Machine-learning estimates, not calculations

Within ML-estimated HSE06, Sn at a site normally held by Mo as a nearest neighbour of Ga occupying one Mo site in bulk 2H-MoS2 is found to have a binding energy (positive if they attract) (Ga_Mo(-1) + Sn_Mo(0) → Ga_Mo–Sn_Mo(-1)) of 0.26 eV.
Within estimated HSE06, a complex of Mg occupying one Sn site and a single Nb atom replacing Sn at nearest-neighbour separation in rutile SnO2 is found to have a binding energy with the Fermi level at the valence band's top of 0.17 eV.
Within surrogate HSE06, a nearest-neighbor pair of Te replacing an As atom and F on the As site in cubic GaAs is found to have a binding energy (Fermi level at the conduction band's bottom) of 1.11 eV.
Mg at a Hf site next to a Mn interstitial in monoclinic HfO2 was studied in estimated HSE06 (remark: shallow levels aren't counted), where its transition level above valence band (-1/-2) equals 4.13 eV.
Within ML-predicted HSE06, one Mg atom in place of a host Al atom paired with substitutional Ta on the Al site at nearest-neighbour distance in α-Al2O3 (remark: shallow levels aren't counted) is found to have a CBM-referenced depth of ε(-1/-2) of 0.39 eV.
Within ML-predicted HSE06, Pd replacing a Si atom next to a Fe_i interstitial in diamond cubic Si [Fd-3m] is found to have a binding energy of the complex formed via Pd_Si(0) + Fe_i(+1) → Pd_Si–Fe_i(+1) of 0.71 eV.
Sb at a Ge site next to Zr at a Ge site in tetragonal GeO2 was studied in surrogate HSE06, where its binding energy (positive if they attract) (between neutral defects) equals 0.05 eV.
Within estimated HSE06, Ge on the Zn sublattice with P occupying one O site as its nearest neighbour in InGaZnO4 [P2/m] (an ordered alloy) is found to have a binding energy (positive if they attract) (Ge_Zn(+2) + P_O(-1) → Ge_Zn–P_O(+1)) of 1.25 eV.
The nearest-neighbour configuration of In substituting for B and N substituting for B in h-BN [P63/mmc] was studied in ML-predicted HSE06, where its energy gain upon In_B(0) + N_B(+1) → In_B–N_B(+1) equals 0.96 eV.
Within ML-predicted r2SCAN, the Cr interstitial, q = +2 in In2O3 (bixbyite) is found to have a long-range migration barrier of 1.16 eV.
Diffusing Sb interstitials in charge state +5 in Sc2O3 (bixbyite) was studied in surrogate r2SCAN, where its kinetic barrier to long-range diffusion equals 2.4 eV.
Within estimated HSE06, Ca at an Al site paired with Sn at an Al site in wurtzite AlN is found to have a neutral binding energy of 4.2 eV.